# Estimates from a network trained on simulations for materials that may not exist

formula, space group, case, functional, E_f (close antisite pair) [eV]
HgCd3Te4, "P-43m, no. 215", "(Cd_Hg + Hg_Cd) defect complex, charge: 0", ML-r2SCAN+rVV10, 0.0
Rb7Li4Si4C7, I-4, "C and Li on each other's sites, charge: 0", ML-r2SCAN, 2.9
MgCrB14, "Imma, no. 74", "(B_Mg + Mg_B) defect complex, charge: 0", ML-r2SCAN, 4.5
Sc5IrCu4, "P4/mmm, no. 123", "(Cu_Ir + Ir_Cu) defect complex, charge: 0", ML-r2SCAN, 0.0
NaTaO2, "R3m, no. 160", "(Ta_Na + Na_Ta) defect complex, charge: 0", ML-r2SCAN, 7.1
Bi2O3 (bismuth(III) oxide), "Pnma, no. 62", "(O_Bi + Bi_O) defect complex, charge: 0", ML-r2SCAN, 5.5
YBO3 (yttrium borate), "P6_3cm, no. 185", "(B_Y + Y_B) defect complex, charge: 0", ML-r2SCAN, 5.3
Ti3MoN4, "Pm-3m, no. 221", "(Mo_Ti + Ti_Mo) defect complex, charge: 0", ML-r2SCAN, -0.3
TaNi13Pd2Al4, "C2/m, no. 12", "(Al_Pd + Pd_Al) defect complex, charge: 0", ML-r2SCAN, 0.2
Rb3Er2SbS6, "C2/m, no. 12", "(Sb_Rb + Rb_Sb) defect complex, charge: 0", ML-r2SCAN, 1.7
YCu18Sc17O36, P-3m1, "Cu and Sc on each other's sites, charge: 0", ML-r2SCAN, 2.4
CuMg2GaS4, "I-42m, no. 121", "(Cu_Mg + Mg_Cu) defect complex, charge: 0", ML-r2SCAN, 0.3